Task: estimate the ML-r2SCAN result for HfNb5(0001) [#164].
Answer: surface energy 2.3 J/m²

Task: estimate the ML-r2SCAN with hybrid band edges result for a-Sm0.8Tm0.2O1.5 in contact with 4H-SiC (remark: a learned potential made the glass; this method failed a lab check; 4f levels left out).
Answer: electron barrier -0.3 eV

Task: estimate the ML-r2SCAN+rVV10 with HSE06 band edges result for BaWO4(101)/ε-GaSe(0001).
Answer: valence offset (film less substrate) -1.3 eV

Task: estimate the ML model of a dielectric-dependent hybrid + spin-orbit coupling result for La0.5Bi0.5ScO3/BaSn0.5Ti0.5O3 on Ba0.5Pb0.5Sn0.5Ti0.5O3(001) (remark: this method failed a lab check).
Answer: hole barrier from the first layer into the second 1.0 eV

Q: What does ML-r2SCAN give for Y9Mg2Ag5Se18 [#74]?
A: The static permittivity is 15.

Task: estimate the ML-r2SCAN result for Hf2Si on BAs(110).
Answer: interface energy 1.0 J/m²

Task: estimate the ML-r2SCAN with HSE06 band edges result for Li on Sr's site in Sr5Ga6O14 [P21/c] (remark: further charges may be stable).
Answer: transition level above valence band (0/-1) 1.4 eV

Task: estimate the ML-r2SCAN result for a-Sb16Ag22La25Se37 (remark: a learned potential made the glass).
Answer: static dielectric constant 26

Task: estimate the ML-r2SCAN with HSE06 band edges result for a samarium dopant on a strontium site (Sm_Sr) in SrCa2O3 [#164] (remark: further charges may be stable; 4f levels left out).
Answer: transition level above valence band (+1/0) 5.0 eV

Q: What does ML-r2SCAN give for NbRh on Si(110), with segregated Bi?
A: The interface energy is 0.0 J/m².

Q: What does ML-r2SCAN and r2SCAN+rVV10 give for Tl2Pb2Se3 [#166]?
A: The static permittivity is 85.

Q: What does an ML model of a dielectric-dependent hybrid + spin-orbit coupling give for the PbZr0.25Ti0.75O3/NaTa0.5Sb0.5O3 interface, (001) orientation, at the in-plane lattice constant of PbZr0.25Ti0.75O3 (remark: this method failed a lab check)?
A: The hole barrier from the first layer into the second is 1.5 eV.